LiSbO3 (R-3)
functional: ML-r2SCAN+rVV10
directionally averaged lattice thermal conductivity κ_l at 300 K for a monoisotopic composition (Peierls–Boltzmann equation, r2SCAN): 9 W/mK

PB5Se8 (F-43m), at 300 K
functional: ML-r2SCAN
lattice thermal conductivity κ_l in the absence of isotopic disorder: 9 W/mK

C16H19NO2S (P-1)
functional: ML-r2SCAN
directionally averaged lattice thermal conductivity κ_l at 300 K for a monoisotopic composition (Peierls–Boltzmann equation, r2SCAN): 1.4 W/mK

LiAuO (I4/mmm), at 300 K
functional: ML-r2SCAN
lattice thermal conductivity κ_l in the absence of isotopic disorder: 5 W/mK

BeScCN3 (R3m), temperature: 300
functional: ML-r2SCAN
directionally averaged lattice thermal conductivity κ_l at 300 K for a monoisotopic composition (Peierls–Boltzmann equation, r2SCAN): 13 W/mK

MgK2Te4 (I-42d), temperature: 300
functional: ML-r2SCAN+rVV10
directionally averaged lattice thermal conductivity κ_l at 300 K for a monoisotopic composition (Peierls–Boltzmann equation, r2SCAN): 0.4 W/mK

U3CdO10 (P1), calculated at 300 K
functional: ML-r2SCAN
lattice thermal conductivity κ_l in the absence of isotopic disorder: 2.4 W/mK

LiMnFeO4 (P63/mmc), at 300 K
functional: ML-r2SCAN+U
lattice thermal conductivity κ_l in the absence of isotopic disorder: 16 W/mK

GaMnY3S7 (P63), calculated at 300 K
functional: ML-r2SCAN+rVV10
lattice thermal conductivity κ_l in the absence of isotopic disorder: 1.9 W/mK

Ba6TeSe2S3 (C2/m), calculated at 300 K
functional: ML-r2SCAN+rVV10
lattice thermal conductivity κ_l in the absence of isotopic disorder: 3 W/mK

BiAlO3 (R3c)
functional: ML-r2SCAN
directionally averaged lattice thermal conductivity κ_l at 300 K for a monoisotopic composition (Peierls–Boltzmann equation, r2SCAN): 5 W/mK

K3OCl (Pm-3m)
functional: ML-r2SCAN
directionally averaged lattice thermal conductivity κ_l at 300 K for a monoisotopic composition (Peierls–Boltzmann equation, r2SCAN): 1.1 W/mK

Ag2S2O5 (P1)
functional: ML-r2SCAN
directionally averaged lattice thermal conductivity κ_l at 300 K for a monoisotopic composition (Peierls–Boltzmann equation, r2SCAN): 0.6 W/mK

NbCaRbS4 (P21/m), calculated at 300 K
functional: ML-r2SCAN+rVV10
lattice thermal conductivity κ_l in the absence of isotopic disorder: 0.7 W/mK

GaHgCsSe3 (C2/c), temperature: 300
functional: ML-r2SCAN
directionally averaged lattice thermal conductivity κ_l at 300 K for a monoisotopic composition (Peierls–Boltzmann equation, r2SCAN): 0.4 W/mK

Ca2CuAs2O8 (C2/m), calculated at 300 K
functional: ML-r2SCAN
lattice thermal conductivity κ_l in the absence of isotopic disorder: 2.8 W/mK

CsLuMnTe3 (Cmcm), at 300 K
functional: ML-r2SCAN+rVV10
lattice thermal conductivity κ_l in the absence of isotopic disorder: 1.2 W/mK

PtSr6O8 (Fm-3m)
functional: ML-r2SCAN
directionally averaged lattice thermal conductivity κ_l at 300 K for a monoisotopic composition (Peierls–Boltzmann equation, r2SCAN): 6 W/mK

BeCsP (P63/mmc), calculated at 300 K
functional: ML-r2SCAN
lattice thermal conductivity κ_l in the absence of isotopic disorder: 9 W/mK

BeSi4O9 (P-1), calculated at 300 K
functional: ML-r2SCAN
lattice thermal conductivity κ_l in the absence of isotopic disorder: 6 W/mK

GdCr3(AlO3)4 (R32), at 300 K
functional: ML-r2SCAN+U
lattice thermal conductivity κ_l in the absence of isotopic disorder: 12 W/mK

MnNi2O4 (P-1), calculated at 300 K
functional: ML-r2SCAN+U
lattice thermal conductivity κ_l in the absence of isotopic disorder: 19 W/mK

MoSc2N4 (Fd-3m), temperature: 300
functional: ML-r2SCAN
directionally averaged lattice thermal conductivity κ_l at 300 K for a monoisotopic composition (Peierls–Boltzmann equation, r2SCAN): 18 W/mK

Zr2O3Te (P4/nmm), calculated at 300 K
functional: ML-r2SCAN
lattice thermal conductivity κ_l in the absence of isotopic disorder: 9 W/mK

CsAl3Si2F18 (C2), at 300 K
functional: ML-r2SCAN
lattice thermal conductivity κ_l in the absence of isotopic disorder: 2.2 W/mK

MgNaRbF4 (Pmc21)
functional: ML-r2SCAN
directionally averaged lattice thermal conductivity κ_l at 300 K for a monoisotopic composition (Peierls–Boltzmann equation, r2SCAN): 2.2 W/mK

Sn7HfB6O18 (R-3), temperature: 300
functional: ML-r2SCAN
directionally averaged lattice thermal conductivity κ_l at 300 K for a monoisotopic composition (Peierls–Boltzmann equation, r2SCAN): 1.4 W/mK

Zn3Be2N30 (P3112), calculated at 300 K
functional: ML-r2SCAN
lattice thermal conductivity κ_l in the absence of isotopic disorder: 1.1 W/mK

MoW3Te6Se2 (P3m1)
functional: ML-r2SCAN
directionally averaged lattice thermal conductivity κ_l at 300 K for a monoisotopic composition (Peierls–Boltzmann equation, r2SCAN): 20 W/mK

TaTi2FeO8 (Cmmm), calculated at 300 K
functional: ML-r2SCAN+U
lattice thermal conductivity κ_l in the absence of isotopic disorder: 6 W/mK

Co3ErNa2Cs4H18 (Cc), temperature: 300
functional: ML-r2SCAN
directionally averaged lattice thermal conductivity κ_l at 300 K for a monoisotopic composition (Peierls–Boltzmann equation, r2SCAN): 1.3 W/mK

In7Tl2KTeSe11 (Cc)
functional: ML-r2SCAN+rVV10
directionally averaged lattice thermal conductivity κ_l at 300 K for a monoisotopic composition (Peierls–Boltzmann equation, r2SCAN): 0.27 W/mK